Properties predicted by machine learning for materials that may not exist:

crystal	space group	case	method	result
(001)-oriented triclinic FeInF$_{6}$ surface	No. 2	-	ML-r2SCAN+U	predicted energy gap at the surface 2.72 eV
triclinic CrB$_{6}$N$_{16}$	No. 2	-	ML-r2SCAN+rVV10	phonon free energy F$_{ph}$(50 K) 139.3 meV/atom
orthorhombic KGa$_{2}$As$_{2}$	No. 38	T = 300 K	ML-r²SCAN	phononic part of the thermal conductivity 1.97 W/(m K)
cubic Ni$_{6}$Sn$_{12}$Ge$_{15}$RuPt$_{12}$	No. 204	-	ML-r²SCAN	elastic stiffness constant C$_{44}$ 43.9 GPa